These calculated values have been blurred a little, so none is exact

Task: estimate the approximate HSE result for the Sc–F complex (Sc_{Hf}–F_{O}) in baddeleyite-type HfO2.
Answer: E_bind for (F_{O}–Sc_{Hf})^+ formed from F_{O}^+ + Sc_{Hf}^0 (> 0 is attractive) 0.31 eV

Q: What does approximate r²SCAN give for Cl migration by the vacancy mechanism in Al2O3 (space group R-3c) (corundum, on O's site, paired with a vacancy of O, charge +1) (remark: At the highest saddle the closed shell isn't the lowest electronic state)?
A: The migration barrier within the (0 0 1) plane is 4.76 eV.